hexagonal GeNb₃Se₆ (P6₃/mcm) by ML-r2SCAN meta-GGA => hyperbolic window width 0.033 eV
tetragonal Hf₂ZrIr (P4/mmm) by ML-r2SCAN meta-GGA => hyperbolic window width 0.000 eV
Cr5BeB4 (P4/m) by ML-r2SCAN meta-GGA => hyperbolic window width 0.000 eV
AuCd-type NbPt by ML-r2SCAN meta-GGA => hyperbolic window width 0.000 eV